compound & space group & case & functional & remark & result \\
\hline
Li6GeTe14As6Se & C2 & - & ML-r2SCAN+rVV10, quasi-harmonic to first order & - & mean linear thermal expansion at 300 K by r2SCAN 23 10⁻⁶/K \\
amorphous Sr48Al29Si23 oxide & - & - & ML-DFT (r2SCAN) & a learned potential made the glass & predicted gap with tail states 4.0 eV \\
Ti(0001)/ML PtS2 junction & - & - & ML-r2SCAN+rVV10 & - & unrelaxed work of separation 5.7 J/m² \\
AgGaO2 & P63/mmc & - & ML-DFT (r2SCAN) & - & shear modulus 48 GPa \\
zinc metavanadate & P-1 & single Zn ↔ V site swap, charge: 0 & ML-DFT (r2SCAN) & - & energy to exchange two nearby atoms 2.0 eV \\
(101) Ba2CO5 surface & Pnma & from the bulk band edges & ML-DFT (r2SCAN) & - & ionization potential 4.9 eV \\
AgCuLu2S4 & I-42m & silver vacancy (V_Ag) & ML-r2SCAN with HSE06 band edges & further charges may be stable & transition level above valence band (0/-1) 0.1 eV \\
Mn3O8Sn & R-3m & - & ML-r2SCAN+U & without LO-TO splitting & top optical phonon 661 cm⁻¹ \\
TbCOB & Cm & - & ML-DFT (r2SCAN) & - & energy of formation -3.2 eV per atom \\
As8CdPb & P-1 & - & ML-DFT (r2SCAN) & - & plasma frequency 1.3 eV \\
ScGa2 on InAs(001) & - & - & ML-DFT (r2SCAN) & - & interface energy 0.2 J/m² \\
CrF12Mn2Ni & P3 & - & ML-hybrid DFT (HSE06) & - & electronic permittivity 2.7 \\
β-Al1.5In0.25Ga0.25O3/β-In0.25Al0.75GaO3 heterojunction, strained to β-Al0.75Ga1.25O3 (001) & - & - & an ML model of a dielectric-dependent hybrid + spin-orbit coupling & this method failed a lab check & electron barrier from the first layer into the second -0.5 eV \\
AlN4Y3 & Pm & silicon substituting for aluminum (Si_Al) & ML-hybrid DFT (HSE06) & further charges may be stable & transition level above valence band (+1/0) 2.1 eV \\
Sr(001) deposited on C(0001) (graphite type) & - & - & ML-r2SCAN+rVV10 & this method failed a lab check & work of separation 0.9 J/m² \\
RbPF6 & P42 & - & ML-DFT (r2SCAN) & without LO-TO splitting & top optical phonon 862 cm⁻¹ \\